Predictions of a model fitted to DFT for materials that may not exist:

1. Ti3OS5(010) slab [Pmn21, orthorhombic]: ML-r²SCAN+rVV10 ionization potential 6.56 eV
2. cubic PbTiO3(100) covered by tetragonal CuGaS2(110): ML-r²SCAN+rVV10 (remark: this method failed a lab check) work of separation 0.84 J/m²
3. a-In0.8Ga0.2O1.5/GaN gate stack: ML-r²SCAN with hybrid band edges (remark: a learned potential made the glass; this method failed a lab check) electron barrier -1.42 eV
4. monolayer InSe on PtTe: ML-r²SCAN+rVV10 unrelaxed work of separation 0.31 J/m²
5. AuScVN(10-11) slab [P63mc, hexagonal]: ML-r2SCAN surface energy 1.62 J/m2
6. crystalline PdRu/a-HfSiO4 stack, interfacial oxygen 7 nm⁻²: ML-r2SCAN (remark: a learned potential made the glass) unrelaxed work of separation 1.03 J/m²
7. Zn4MgSr5O10 [C2/m, monoclinic]: ML-r²SCAN+rVV10 bulk modulus 109 GPa
8. Co3Pt [I4/mcm]: ML-r2SCAN mean linear thermal expansion at 300 K 11.8 ppm/K
9. Pt3Rh/a-Al2O3 stack: ML-r2SCAN (remark: a learned potential made the glass) unrelaxed work of separation 1.23 J/m²
10. PdCu2Ga9Sc4Ca8 [Pmm2, orthorhombic]: ML-r2SCAN plasma frequency 2.48 eV
11. CaNiCoRh2 [I-4m2], (001) surface: an ML model of the study of adsorption in HSE06 (starting from r²SCAN's structures) adsorption energy of CO by HSE06 -2.11 eV
12. AlScTe3 [Pnma, orthorhombic]: ML-r²SCAN+rVV10 hole mass 0.72 m_e